Properties predicted by machine learning for possibly hypothetical materials (not calculations):

[ML-hybrid DFT (HSE06)] Rb6NiF8 (Fm-3m): predicted energy gap = 5.76 eV
[ML-PBE0] Ga6Y17GdO36 (#8): predicted energy gap = 6.19 eV
[ML-hybrid DFT (HSE06)] Ag2CdO4 (I41/amd): predicted energy gap = 2.07 eV
[ML-hybrid DFT (HSE06)] NbO2Cl (niobium dioxide chloride) (#62): predicted energy gap = 3.64 eV
[ML-GW (G0W0 from r2SCAN)] SnMgLi2S4 (#82): predicted energy gap = 4.48 eV
[ML-hybrid DFT (HSE06)] K3Al2O8 (R3m): predicted energy gap = 1.97 eV
[ML-hybrid DFT (HSE06)] TaGe12Be6 (#148): predicted energy gap = 0.00 eV
[ML-hybrid DFT (HSE06)] PdK2Cl2F4 (#139): predicted energy gap = 2.88 eV
[ML-hybrid DFT (HSE06)] Ga2SeS2 (#164): predicted energy gap = 1.67 eV
[ML-hybrid DFT (HSE06)] Sr11Yb24HgO48 (Imm2): predicted energy gap = 3.98 eV
[ML-GW (G0W0 from r2SCAN)] NbSi2OF13 (#87): predicted energy gap = 8.37 eV
[ML-hybrid DFT (HSE06)] IrSiAsP (#14): predicted energy gap = 1.25 eV
[ML-hybrid DFT (HSE06)] CCaVF6 (#149): predicted energy gap = 4.18 eV
[ML-hybrid DFT (HSE06)] BaHgSiSe4 (P4/nbm): predicted energy gap = 2.23 eV
[ML-hybrid DFT (HSE06)] BaRh2CeO6 (Cmcm): predicted energy gap = 2.05 eV
[ML-hybrid DFT (HSE06)] PbInCsBr6 (#149): predicted energy gap = 3.76 eV
[ML-hybrid DFT (HSE06)] CrIn2F6 (#12): predicted energy gap = 2.12 eV
[ML-hybrid DFT (HSE06)] TaGa3Ra3Si2O14 (#150): predicted energy gap = 5.48 eV
[ML-hybrid DFT (HSE06)] YFeB2S6 (#148): predicted energy gap = 1.52 eV
[ML-hybrid DFT (HSE06)] SnCaKNaO4 (#82): predicted energy gap = 4.21 eV
[ML-HSE06+D3] BHCl2 (#63): predicted energy gap = 6.52 eV
[ML-GW (G0W0 from r2SCAN)] ZnK2SiTe4 (#121): predicted energy gap = 2.20 eV
[ML-hybrid DFT (HSE06)] VRb6P4 (#186): predicted energy gap = 0.00 eV
[ML-GW (G0W0 from r2SCAN)] Bi2InCsSb2 (#62): predicted energy gap = 0.66 eV
[ML-hybrid DFT (HSE06)] Pr4Se3O10F6 (#15) (remark: 4f levels left out): predicted energy gap = 6.14 eV
[ML-hybrid DFT (HSE06)] Cs7RuI4ClF6 (P-1): predicted energy gap = 2.09 eV
[ML-DD-r2SCANH with spin-orbit coupling] Ti3Sr15Ge2O25 (#2): predicted energy gap = 5.37 eV
[ML-hybrid DFT (HSE06)] AlGeSbO6 (#8): predicted energy gap = 3.82 eV
[ML-hybrid DFT (HSE06)] YCl3O12 (#176): predicted energy gap = 7.35 eV
[ML-hybrid DFT (HSE06)] Rh2CrIr3 (Cmce): predicted energy gap = 0.00 eV
[ML-hybrid DFT (HSE06)] Au3Ni4YO12 (#99): predicted energy gap = 0.00 eV
[ML-hybrid DFT (HSE06)] ZnV2MgSe2F10 (#14): predicted energy gap = 1.98 eV